Estimated by a model fitted to DFT

crystal, space group, case, functional, remark, thermodynamic 0/-1 level above the valence band [eV]
wurtzite GaN, P63mc, nearest-neighbour configuration of one Ca atom in place of a host Ga atom and one Ni atom in an interstitial position, surrogate HSE06, shallow levels aren't counted, 2.45